In place of calculations or measurements, all entries below give a machine-learned model's estimate of what the named method would yield. Some random noise has been added.

With the estimated HSE06 functional, the binding energy (neutral defects, energy released on pairing) for Te on F's site next to interstitial S in CaF2 (Fm-3m) works out to 2.0 eV.
In estimated r2SCAN, the segregation energy per atom (most stable interface position minus a position inside the semiconductor) associated with a single Hf interstitial at the interface of SiGe(110) with an overlayer of niobium digermanide (remark: an idealized interface) is -3.5 eV.
Here the complex binding energy (energy cost of separating the pair) for neutral pair from neutral constituents for interstitial Nb paired with a vanadium substitutional on B in hexagonal boron nitride is given by estimated HSE06 as about 2.1 eV.
Using estimated r2SCAN, we find that the interface segregation energy (lowest-energy interface site minus semiconductor bulk site) for As occupying one Si site at the boundary between silicon(001) and a film of calcium (remark: an idealized interface) is -1.7 eV.
For a layer of cobalt aluminide (110) on a substrate of WSi-terminated pentatungsten trisilicide (110) with S at a coverage of 0.46 ML sandwiched between them (remark: this method has passed no lab check, and failed one on pairs that react), the impurity-modified work of separation expected from estimated r²SCAN+rVV10 is 1.2 J/m^2.
When an extra Fe atom between lattice sites held at a monovacancy with one Bi substituted in its first shell in diamond cubic Si (Fd-3m) is treated with estimated HSE06, the interstitial detachment energy (cost of moving the added interstitial far from the cluster, all species neutral) is 2.9 eV.
The association energy for neutral defects (energy cost of separating the pair) for a Hf–Ni defect pair (Hf_{Ge}–Ni_{i}) in α-quartz GeO2 (P3121, trigonal), according to estimated HSE06, is 1.08 eV.
Method: estimated HSE06; property: binding energy (energy released when two neutral defects form a neutral pair); structure: an adsorbed Na atom immediately neighbouring an added Cu atom on top of the layer in tungsten disulfide monolayer; value: 1.02 eV.
Modelling substitutional Te on the Si site at the junction of niobium and silicon(110) (remark: an idealized interface) with estimated r2SCAN, one finds that the segregation energy per dopant atom is -1.93 eV.
The estimated HSE06 number for the binding energy (positive if they attract) (between neutral defects) of the Fe_Zn–Li_Zn center in B4 ZnO is about 2.96 eV.
The estimated HSE06 stepwise interstitial binding energy for a cluster of one As substituted next to a vacancy in α-Ge with an extra Ti atom between lattice sites attached (remark: all defects neutral) is about 3.44 eV.
With the estimated r2SCAN functional, the segregation energy (best interface site versus semiconductor bulk, negative values favour pile-up) for the Mg_Si substitutional defect at the IrGa/silicon(110) interface (remark: an idealized interface) works out to -4.1 eV.
The short answer is that the estimated HSE06 interstitial trapping energy for the complex formed when an interstitial Mn atom joins a cluster of two N substituted next to a vacancy in Si (silicon) (remark: all defects neutral) is about 1.95 eV.
Density functional theory with estimated HSE06 puts the pairing energy (neutral defects, isolated defects minus complex) for an interstitial Ti atom adjacent to an interstitial Ti atom in cubic In$_{2}$O$_{3}$ at -0.6 eV.
Property: interface segregation energy (referenced to the dopant inside the semiconductor, negative if the best interface site attracts it); system: an interface between tungsten (bcc) and germanium(110) containing Ru at an interstitial site (remark: an idealized interface); estimated r2SCAN value: -3.1 eV.
The short answer is that the estimated r2SCAN energy of segregation (dopant at the optimal interface site minus dopant in the semiconductor) for the Hf_i defect sitting between the tungsten digermanide (MoSi2 type) film and the silicon(111) surface (remark: an idealized interface) is about -2.3 eV.
